# Values estimated by a neural network for real and hypothetical materials (not first-principles results)

InAsP (P fraction 0.9375)/InAsP (P fraction 0.25) heterostructure, strained to InAs (001) by ML-HSE06 with spin–orbit coupling (remark: this method failed a lab check) → valence band step from InAs$_{0.75}$P$_{0.25}$ to InAs$_{0.0625}$P$_{0.9375}$ -0.2 eV
Zn$_{0.625}$Cd$_{0.375}$S$_{0.9375}$Te$_{0.0625}$/Zn$_{0.1875}$Mg$_{0.8125}$S$_{0.5625}$Se$_{0.4375}$ heterostructure, strained to Zn$_{0.625}$Cd$_{0.375}$Se (001) by ML-HSE06 with spin–orbit coupling (remark: this method failed a lab check) → valence band step from Zn$_{0.1875}$Mg$_{0.8125}$S$_{0.5625}$Se$_{0.4375}$ to Zn$_{0.625}$Cd$_{0.375}$S$_{0.9375}$Te$_{0.0625}$ 0.7 eV
CdSSe (Se fraction 0.375)/aluminum antimonide heterostructure, strained to InP (110) by ML-HSE06 with spin–orbit coupling (remark: this method failed a lab check) → conduction band step from CdS$_{0.625}$Se$_{0.375}$ to AlSb 0.9 eV
non-crystalline In$_{21.8}$Ge$_{8.4}$La$_{8}$O$_{61.7}$ by ML-r2SCAN+rVV10 (remark: a learned potential made the glass) → formation energy per atom -2.2 eV per atom
Ta$_{2}$In$_{6}$Sn(20$\bar{1}$) (C2/m) by ML-r²SCAN → E$_{surf}$ 0.7 J m⁻²
Y2Al3GaSi2Ir3 (Cccm) by ML-r²SCAN → plasma frequency 4.0 eV
Cs$_{2}$NaYBr$_{6}$(010) (P2$_{1}$/c), from the bulk band edges by ML-r2SCAN+rVV10 → VBM depth below vacuum 7.3 eV
Sc$_{15}$In$_{32}$GaO$_{72}$ (P3) by ML-r²SCAN → estimated energy band gap 3.0 eV
Y$_{4}$Rh$_{2}$CuGa (P4/mmm) by ML-r²SCAN → plasma frequency 4.7 eV
MgGeO3 (C2/c), (010) surface by ML-r²SCAN → E$_{surf}$ 1.0 J m⁻²
non-crystalline germanium-antimony-tellurium-selenium (15 at.% Ge, 49 at.% Sb, 22 at.% Te and 14 at.% Se) by ML-r2SCAN+rVV10 (remark: a learned potential made the glass) → elastic modulus 27 GPa
MgCd$_{7}$Te$_{16}$ (P$\bar{4}$) by ML-r2SCAN+rVV10 → estimated energy band gap 1.1 eV
In (I4/mmm), Si in dilute solid solution by ML-r²SCAN → heat of solution ΔH$_{sol}$ from the pure element 1.2 eV
GaIn(BO$_{3}$)$_{2}$ (P2/c), point defect Va$_{\mathrm{O}}$ (q = 0), O-rich by ML-r²SCAN → energy of formation 5.7 eV
NbF$_{4}$ (2L) by ML-r2SCAN+rVV10 (remark: this method failed a lab check) → reversible work of separation per unit interface area 0.43 J m⁻²
KFeO2 (Pbca), interstitial O by ML-r2SCAN with HSE06 band edges (remark: further charges may be stable) → (+1/0) donor level above the valence band 0.7 eV